Estimates from a network trained on simulations for real and hypothetical materials (not calculations):

With ML-r2SCAN+rVV10 with HSE06 band edges, we obtain for rhombohedral Bi (01-15) on top of cubic InSb (110), lattice match 2 (remark: this method failed a lab check) an E<sub>c</sub> − E<sub>F</sub> at the interface of -0.1 eV.
Calculations on a ScZnGeAs<sub>3</sub>(110) slab (#122) with ML-r2SCAN+rVV10 yield an ionisation energy of 5.1 eV.
Calculations on the Al (110)–PtS<sub>2</sub> monolayer interface with ML-r2SCAN+rVV10 yield an unrelaxed work of separation W<sub>sep</sub> of 1.0 J/m^2.
Calculations on MnMo2O8 (P-3) (at 300 K) with ML-r2SCAN+U+rVV10 yield a phonon thermal conductivity of the isotopically pure crystal of 6 W/(m·K).
With ML-DFT-HSE06, we obtain for a Be-on-Ni antisite defect (Be<sub>Ni</sub>) in Be<sub>2</sub>Ni<sub>3</sub>O<sub>8</sub> (beryllium nickel oxide) (#166) (remark: further charges may be stable) an acceptor ionization energy (-/0) of 1.0 eV.
With ML-DFT-r2SCAN, we obtain for intermetallic Sr<sub>2</sub>NbZn<sub>14</sub>In<sub>8</sub> (#12) an unscreened plasma frequency of 3.3 eV.
Calculations on FeSb<sub>3</sub>O<sub>6</sub> (#9) with ML-DFT-HSE06 yield a high-frequency dielectric constant of 4.8.
Calculations on an intermetallic Zr<sub>2</sub>LiRe<sub>3</sub>(0001) slab (#194) with ML-DFT-r2SCAN yield an E<sub>vac</sub> − E<sub>F</sub> of 2.9 eV.
With ML-DFT-r2SCAN, we obtain for intermetallic Sn<sub>3</sub>In<sub>5</sub> (#63) a B<sub>0</sub> of 45 GPa.
With ML-DFT-r2SCAN, we obtain for intermetallic NiCuSn (#216) a formation energy per atom of 0.0 eV atom⁻¹.
With ML-r2SCAN+U, we obtain for a Mn<sub>3</sub>SiS<sub>2</sub>F<sub>6</sub>(30-1) slab (#5) (from the bulk band edges) an ionisation energy of 6.2 eV.
With ML-r2SCAN with HSE06 band edges, we obtain for Cl on O's site in ZnO (F-43m) (in the growth that favours it most) (remark: further charges may be stable) a formation energy with the Fermi level at midgap of -0.3 eV.
With ML-DFT-r2SCAN, we obtain for CsRbZrTe<sub>3</sub> (cesium rubidium zirconium telluride) (#14) an α<sub>V</sub>/3 at room temperature of 26 10⁻⁶/K.
With ML-GW (G0W0@r2SCAN), we obtain for Ba8RhP3Br4 (R-3m) a predicted energy band gap of 2.4 eV.
With ML-r2SCAN+rVV10, we obtain for Ba4Ir2CuBi (P-6m2) a B<sub>0</sub> of 25 GPa.
With ML-HSE06 on a learned potential's paths, we obtain for La vacancy hopping in LaScO<sub>3</sub> (lanthanum scandium oxide) (#62) (ion charge: 3, path: the easiest) a migration energy ΔE<sub>m</sub> of 3.4 eV.